Compound  Symmetry  System  Functional  Remark  Result
double perovskite lanthanum zinc titanate  -  point defect Al_Zn, under the most favorable growth conditions for the defect  ML-r2SCAN with HSE06 band edges  further charges may be stable  formation energy with Fermi level in mid gap -0.6 eV
Cu₃PSe₂S₂  Pmn2₁, no. 31  point defect N_Se  an ML model of the study of a defect (r2SCAN, against HSE06's band edges)  further charges may be stable  defect's formation energy in mid-gap, under the growth that favours it 1.8 eV
BeZnO₂  Pna2₁, no. 33  point defect Hᵢ  an ML model of the study of a defect (r2SCAN, against HSE06's band edges)  further charges may be stable  defect's formation energy in mid-gap, under the growth that favours it 1.3 eV
RbMgInAs2  C2/m  As on Mg's site, in the growth that favours it most  ML-r2SCAN+rVV10 with HSE06 band edges  further charges may be stable  formation energy with Fermi level in mid gap 1.4 eV
Ca2Si  Pnma  B on Si's site, in the growth that favours it most  ML-r2SCAN with HSE06 band edges  further charges may be stable  formation energy with Fermi level in mid gap 1.8 eV
VTa₉O₂₅  I4̄, no. 82  point defect Mo_V, under the most favorable growth conditions for the defect  ML-r2SCAN with HSE06 band edges  further charges may be stable  formation energy with Fermi level in mid gap -1.2 eV
Sr₂BN₂H  Pnma, no. 62  point defect N_H, under the most favorable growth conditions for the defect  ML-r2SCAN with HSE06 band edges  further charges may be stable  formation energy with Fermi level in mid gap 0.8 eV
ordered ZnSiAs₀.₅P₁.₅  C2, no. 5  point defect Fe_Zn, under the most favorable growth conditions for the defect  ML-r2SCAN with HSE06 band edges  further charges may be stable  formation energy with Fermi level in mid gap 1.0 eV
Sc₄La₂O₉  C2/m, no. 12  point defect Sc_La, under the most favorable growth conditions for the defect  ML-r2SCAN with HSE06 band edges  further charges may be stable  formation energy with Fermi level in mid gap 1.1 eV
HgGa4Sb4Se  R3m  Ho on Hg's site, in the growth that favours it most  ML-r2SCAN+rVV10 with HSE06 band edges  further charges may be stable  formation energy with Fermi level in mid gap 1.7 eV
Ga5As3S3  Pmm2  Sn on Ga's site, in the growth that favours it most  ML-r2SCAN with HSE06 band edges  further charges may be stable  formation energy with Fermi level in mid gap 0.7 eV
Y₁₄SnTe₃₀Pb₈  Cm, no. 8  point defect Co_Y, under the most favorable growth conditions for the defect  ML-r2SCAN with HSE06 band edges  further charges may be stable  formation energy with Fermi level in mid gap 1.1 eV